Surrogate-model predictions

- CuAu-I ordered In0.5Ga0.5As, nearest-neighbor La_In–Ga_i pair, an ordered alloy: ML-predicted DFT-HSE06 (remark: shallow levels aren't counted) transition level below conduction band (+3/+1) 0.36 eV
- rutile SnO2, nearest-neighbor V_O–Cr_i pair: surrogate DFT-HSE06 (remark: shallow levels aren't counted) transition level below conduction band (+3/+2) 1.43 eV
- α-Al2O3 (R-3c), nearest-neighbor C_O–V_Al pair: surrogate DFT-HSE06 (remark: shallow levels aren't counted) transition level below conduction band (-3/-4) 2.67 eV
- h-BN, nearest-neighbor As_B–Be_B pair: ML-estimated DFT-HSE06 (remark: shallow levels aren't counted) transition level below conduction band (+1/0) 2.44 eV
- baddeleyite-type HfO2, nearest-neighbor V_O–Cr_i pair: surrogate DFT-HSE06 (remark: shallow levels aren't counted) transition level below conduction band (+5/+4) 4.15 eV
- molybdenite (MoS2) (P63/mmc), nearest-neighbor Ga_S–P_S pair: estimated DFT-HSE06 (remark: shallow levels aren't counted) transition level below conduction band (-1/-2) 0.23 eV
- ordered Hf0.5Zr0.5O2 (Pc), nearest-neighbor In_Zr–W_Hf pair, an ordered alloy: ML-estimated DFT-HSE06 (remark: shallow levels aren't counted) transition level below conduction band (-4/-5) 0.15 eV
- alpha-quartz SiO2 (P3221), interstitial Cu next to interstitial Na: estimated DFT-HSE06 (remark: shallow levels aren't counted) transition level below conduction band (+3/+2) 6.87 eV